{"compound": "Ni2Ga3 in contact with InGaP2(001)", "method": "ML-r2SCAN with HSE06 band edges", "remark": "this method failed a lab check", "n-type SBH [eV]": 0.9}
{"compound": "PtAl2 in contact with Ga2AsP(001)", "method": "ML-r2SCAN with HSE06 band edges", "remark": "this method failed a lab check", "n-type SBH [eV]": 1.2}
{"compound": "TiAl on GaN(10-10)", "method": "ML-r2SCAN with HSE06 band edges", "remark": "this method failed a lab check", "n-type SBH [eV]": 0.6}
{"compound": "ErZn12 on 4H-SiC(000-1)", "method": "ML-r2SCAN with HSE06 band edges", "remark": "this method failed a lab check; 4f levels left out", "n-type SBH [eV]": 2.6}
{"compound": "W2B on Ge(001)", "method": "ML-r2SCAN with HSE06 band edges", "remark": "this method failed a lab check", "n-type SBH [eV]": 0.6}
{"compound": "Tb in contact with GaN(000-1)", "method": "ML-r2SCAN with HSE06 band edges", "remark": "this method failed a lab check; 4f levels left out", "n-type SBH [eV]": 0.4}
{"compound": "Ta3B4 on Ga2AsSb(110)", "method": "ML-r2SCAN with HSE06 band edges", "remark": "this method failed a lab check", "n-type SBH [eV]": 0.0}
{"compound": "BaGe on ZnO(10-10)", "method": "ML-r2SCAN with HSE06 band edges", "remark": "this method failed a lab check", "n-type SBH [eV]": -0.4}
{"compound": "ErH2 in contact with diamond(110)", "method": "ML-r2SCAN with HSE06 band edges", "remark": "this method failed a lab check; 4f levels left out", "n-type SBH [eV]": 4.3}
{"compound": "TiPt3 on ZnTe(001)", "method": "ML-r2SCAN with HSE06 band edges", "remark": "this method failed a lab check", "n-type SBH [eV]": 1.4}
{"compound": "Au2Ga on In2AsP(001)", "method": "ML-r2SCAN with HSE06 band edges", "remark": "this method failed a lab check", "n-type SBH [eV]": 0.1}
{"compound": "Ti4P3 on 4H-SiC(0001)", "method": "ML-r2SCAN with HSE06 band edges", "remark": "this method failed a lab check", "n-type SBH [eV]": 1.0}